Values estimated by a neural network for known or invented materials:

crystal & space group & system & functional & formation energy E$_f$ [eV] \\
\hline
Tl$_2$Cu$_2$NpS$_4$ & C2/m, monoclinic & neutral sulfur vacancy, S-rich chemical potentials & ML-DFT-r2SCAN & 2.79 \\
dipotassium heptafluoroniobate & P2$_1$, monoclinic & neutral fluorine vacancy, F-rich chemical potentials & ML-DFT-r2SCAN & 4.96 \\
trisodium orthovanadate & Pmn2$_1$, orthorhombic & neutral oxygen vacancy, O-rich chemical potentials & ML-r2SCAN+rVV10 & 5.48 \\
Ir$_2$Pt$_3$ZnSi$_4$ & P-4m2, tetragonal & neutral zinc vacancy, Zn-rich chemical potentials & ML-DFT-r2SCAN & 0.45 \\
YPd$_3$ & P6$_3$/mmc, hexagonal & neutral palladium vacancy, Pd-rich chemical potentials & ML-DFT-r2SCAN & 1.37 \\
YZr2Ru3 & P-3m1 & neutral Ru vacancy, Ru-rich & ML-DFT-r2SCAN & 1.71 \\
PdTi2O6 & P42/mnm & neutral O vacancy, O-rich & ML-DFT-r2SCAN & 1.83 \\
BaNdAgTe$_3$ & Cmcm, orthorhombic & neutral tellurium vacancy, Te-rich chemical potentials & ML-r2SCAN+rVV10 & 2.81 \\
TeSb$_2$O$_5$ & Pnma, orthorhombic & neutral oxygen vacancy, O-rich chemical potentials & ML-r2SCAN+U & 2.67 \\
Mo$_6$PtZn$_3$C$_2$ & R32, rhombohedral & neutral carbon vacancy, C-rich chemical potentials & ML-DFT-r2SCAN & 1.18 \\
MnRh$_2$ & Cm, monoclinic & neutral manganese vacancy, Mn-rich chemical potentials & ML-DFT-r2SCAN & 2.36 \\
Pt4InSn & Amm2 & neutral Pt vacancy, Pt-rich & ML-DFT-r2SCAN & 0.37 \\
AlB2 & P6/mmm & neutral Al vacancy, Al-rich & ML-DFT-r2SCAN & -0.07 \\
Ba$_2$CoAlO$_6$ & Fm-3m, cubic & neutral oxygen vacancy, O-rich chemical potentials & ML-DFT-r2SCAN & 0.00 \\
Zn$_2$C$_3$ & Pbam, orthorhombic & neutral carbon vacancy, C-rich chemical potentials & ML-DFT-r2SCAN & 1.77 \\
Mg2ScH6 & Fm-3m & neutral Sc vacancy, Sc-rich & ML-DFT-r2SCAN & 2.11 \\